Estimates, from a fitted model

Columns: ML-estimated static dielectric constant; ML-estimated enthalpy of formation [eV/atom]; ML-estimated volume modulus [GPa]
B0.31Y0.69VS4: 12, -1.20, 44.8
Ca2CoGe2O7: 12, -2.40, 94
Gd0.11Nd0.89VO4: 12, -3.17, 115
La3AlMoS8: 17, -1.90, 58
Ba2InNbLa0.0306Bi0.0054O6.054: 32, -2.94, 149
NaLaP2O7: 9, -3.00, 69
SnSiO4: 9, -2.50, 133
Cd2MoSO7: 9, -1.64, 46.5
ditin trioxide: 11, -1.73, 32.7
La0.3Tm1.7O3: 15, -3.93, 153
BiCsO6Ti2: 71, -2.63, 75
Ti0.48V0.52S: 13, -1.32, 118
Al3Ca4O12TeY: 11, -3.19, 98
MgSi2(BO4)2: 5.8, -3.02, 137
Sm0.07Nd0.93ScO3: 24, -3.88, 175
K2Sr3O(SO4)3: 10, -2.50, 53
NiP2O6: 6.0, -2.20, 81
Li5Nb3Cu2O12: 16, -2.38, 106
Zn3Pb4N3O18: 11, -0.84, 52
NaTa0.2Sb0.8O3: 16, -2.04, 100
indium(II) oxide: 11, -1.59, 93
Ba2NdNbO5.7Se0.3: 44, -3.29, 122
GaAs4P3: 14, -0.14, 43.8
SrAlSiS4(SH): 10, -1.29, 39.3